Neural-network predictions for materials that may not exist (not simulated directly):

ML-r2SCAN shifted to the HSE06 gap run on Na₄Cd₂Sb₂S₃O₃ (P2/m, No. 10) finished: predicted offset of the absorption onset above the band gap = 0.25 eV
ML-r2SCAN+rVV10 shifted to the HSE06 gap run on CsGeIF₂ (Cm, No. 8) finished: predicted offset of the absorption onset above the band gap = 0.10 eV
ML-r2SCAN shifted to the HSE06 gap run on CeEr₃S₆ (P2₁/m, No. 11) (remark: 4f levels left out) finished: predicted offset of the absorption onset above the band gap = 0.33 eV
ML-r2SCAN+U shifted to the HSE06 gap run on CsPbCoCl5 (P42/mcm) finished: predicted offset of the absorption onset above the band gap = 0.11 eV